Estimated by a model fitted to DFT

- LaPd3(100) on cubic ZnS(100): ML-estimated r2SCAN+rVV10 (remark: this method failed a lab check: work of separation) work of separation 1.6 J/m²
- P63/mmc InSe(0001) on Pbam Pb3O4(110): ML-estimated r2SCAN+rVV10 work of separation 0.3 J/m²
- R-3m PdCoO2(01-15) on Pm-3m TiIr3(111): ML-estimated r2SCAN+rVV10 work of separation 3.1 J/m²
- Cmcm ZrSi2(021) on P4/mmm FeNi(100): ML-estimated r2SCAN+rVV10 work of separation 3.9 J/m²
- BeS(100) on NaBr(100): ML-estimated r2SCAN+rVV10 work of separation 0.5 J/m²
- Gd2BiO2(103) on RbDyO2(10-14): ML-estimated r2SCAN+rVV10 (remark: this method failed a lab check: work of separation) work of separation 0.9 J/m²
- TiAl(001) on NiSb(10-11): ML-estimated r2SCAN+rVV10 work of separation 4.1 J/m²
- GaSb(110) on Cu2CdGeTe4(110): ML-estimated r2SCAN+rVV10 work of separation 0.7 J/m²
- Hf5Si3(0001) on Zr5Si3(0001): ML-estimated r2SCAN+rVV10 work of separation 4.6 J/m²
- Cr(110) coating on TiC(110) (rock salt structure): ML-estimated r2SCAN+rVV10 (remark: this method has passed no lab check, and failed one on pairs that react) work of separation 4.8 J/m²
- SiTe2(0001) on SeO2(100): ML-estimated r2SCAN+rVV10 (remark: this method failed a lab check: work of separation) work of separation 0.2 J/m²
- Ti2O(10-10) on VNi3(001): ML-estimated r2SCAN+rVV10 work of separation 5.3 J/m²
- DyH2(110) on hexagonal YSi2(11-20): ML-estimated r2SCAN+rVV10 work of separation 1.2 J/m²
- Ni3N(11-21) on BaSnO3(110): ML-estimated r2SCAN+rVV10 (remark: this method failed a lab check: work of separation) work of separation 1.8 J/m²
- Ni3S2(10-11) on NaLuS2(10-14): ML-estimated r2SCAN+rVV10 (remark: this method failed a lab check: work of separation) work of separation 1.1 J/m²
- Cu3Al(001) on Y4C5(110): ML-estimated r2SCAN+rVV10 work of separation 2.1 J/m²
- LaCuOS(102) on SnO(001): ML-estimated r2SCAN+rVV10 work of separation 0.6 J/m²
- Pb(001) on MgWO4(−111) (wolframite structure): ML-estimated r2SCAN+rVV10 (remark: this method failed a lab check: a work of adhesion's change between two substrates) work of separation 0.4 J/m²
- Pd(001) coating on B2O3(01−11) (trigonal boria structure): ML-estimated r2SCAN+rVV10 (remark: this method failed a lab check: a work of adhesion's change between two substrates) work of separation 0.5 J/m²
- Y2C(0001) on FeNi(001): ML-estimated r2SCAN+rVV10 work of separation 3 J/m²
- Ge(110) on Na3OCl(110): ML-estimated r2SCAN+rVV10 work of separation 1 J/m²
- Ag(110) on CuAlTe2(110): ML-estimated r2SCAN+rVV10 (remark: this method failed a lab check: work of separation) work of separation 0.9 J/m²
- Sb(0001) coating on Ti2N(111) (anti-rutile structure): ML-estimated r2SCAN+rVV10 (remark: this method has passed no lab check, and failed one on pairs that react) work of separation 1.5 J/m²
- P63/mmc PtSn(10-10) on Pnma Sr2Sn(001): ML-estimated r2SCAN+rVV10 (remark: this method failed a lab check: work of separation) work of separation 1.6 J/m²